Estimates, from a fitted model

Columns: ML-estimated bulk modulus K [gigapascals]; ML-estimated formation enthalpy [eV/atom]; ML-estimated shear modulus [gigapascals]; ML-estimated indentation hardness [HV]; ML-estimated thermal conductivity [W/(cm K)]
As5S4: 9 -0.15 6.5 59 0.0164
DyTiAl: 76 -0.34 40.8 390 0.059
Ir2O: 290 -0.07 92 773 0.431
NiS3 [C2/m]: 50 -0.33 34.7 470 0.067
Nd2W2O7: 160 -2.86 75 1000 0.0329
K2SnH6: 13 -0.12 9.8 140 0.0190
KGaSi2O6: 75 -2.84 48.0 1000 0.0383
Li2YO3: 100 -2.82 54 470 0.053
Ti0.97Nb0.03C0.91: 240 -0.97 193 3000 0.402
Sn5Se6S2: 32 -0.46 16.7 120 0.0110
HoPSe4 [I4_1/amd]: 41 -0.97 17.8 200 0.0193
Li2Ga12ZnSi4C12: 130 -0.06 83 1100 0.070
Ca2Cs2Cr3O12: 28 -2.29 15.7 320 0.0167
CoPSe3: 34 -0.31 20.1 290 0.052
Dy2HgSe4: 62 -1.56 20.8 200 0.0116
Tm2BiPO7: 130 -2.98 55 630 0.0174